Within ML-r²SCAN, rhombohedral La6Zr4Sn7Te7 in R3m is found to have a bare plasma frequency ωpl of 2.12 eV.